# Learned estimates of DFT results for possibly hypothetical materials

With ML-r2SCAN+rVV10, we obtain for Na<sub>2</sub>CaGeI<sub>6</sub> in R3, No. 146 a m<sub>h</sub>* of 2.96 m0. Calculations on CsS (cesium sulfide) in R3m, No. 160 with ML-DFT (r2SCAN) yield a m<sub>h</sub>* of 3.22 m0. Calculations on Ba3Hf2ZrO9 in P-3m1 with ML-DFT (r2SCAN) yield a m<sub>h</sub>* of 2.07 m0. Calculations on BaC<sub>3</sub>P<sub>3</sub>O<sub>9</sub>NH<sub>10</sub> in P-1, No. 2 with ML-DFT (r2SCAN) yield a m<sub>h</sub>* of 13.0 m0. Calculations on Cs<sub>2</sub>Y<sub>2</sub>CdHgSe<sub>6</sub> in P1, No. 1 with ML-r2SCAN+rVV10 yield a m<sub>h</sub>* of 1.13 m0. With ML-r2SCAN+rVV10, we obtain for C<sub>14</sub>H<sub>15</sub>BrN<sub>2</sub>O in P2<sub>1</sub>, No. 4 a m<sub>h</sub>* of 8.7 m0. With ML-r2SCAN+rVV10, we obtain for CsTe<sub>4</sub>Se<sub>2</sub> in P1, No. 1 a m<sub>h</sub>* of 0.89 m0. With ML-r2SCAN+U, we obtain for Cs2CrAs3O10 in P21/c a m<sub>h</sub>* of 27.9 m0.